Estimates for ideal, clean interfaces

surrogate r2SCAN+rVV10 gives P4mm PbTiO3(210) on Fm-3m GeTe(110) an ideal work of separation of 0.8 J m-2.

surrogate r2SCAN+rVV10 predicts that Fddd Ag2SO4(001) on Fm-3m K2S(111) has an ideal work of separation of 0.5 J m-2.